a-Si₀.₇₇Ca₀.₂₃OxNy (N/(N+O) = 0.09) by ML-r2SCAN+rVV10 (remark: a learned potential made the glass) -> density 2.58 g/cm³